Crystal & Space group & Theory & Position of the reflectivity dip [nm] \\
\hline
Nb$_2$MgZr$_3$H$_6$ & C2/m & ML-r²SCAN & 533 \\